According to ML-HSE06, orthorhombic Hf2TeO6 (Pbcn) has a static dielectric constant of 25.0.
According to ML-r²SCAN and r²SCAN+rVV10, tetragonal RbGaTe2 (I4/mcm) has a static dielectric constant of 9.3.
At the ML-r²SCANh level, SrZn2O3 (Immm) shows a static dielectric constant of 22.0.
At the ML-r2SCAN level, trigonal BaMg2(PO4)2 (P-3) shows a static dielectric constant of 7.0.
According to ML-r2SCAN, orthorhombic Cs6Rb4Y5Bi5Te5 (Pbcm) has a static dielectric constant of 12.6.
According to ML-r2SCAN, tetragonal InBO2 (P41) has a static dielectric constant of 13.2.
According to ML-HSE06, triclinic Si2Ni2GaAl3O12 (P-1) has a static dielectric constant of 8.4.
At the ML-r²SCAN+U and HSE06 level, BaCuFeF7 (C2) shows a static dielectric constant of 9.9.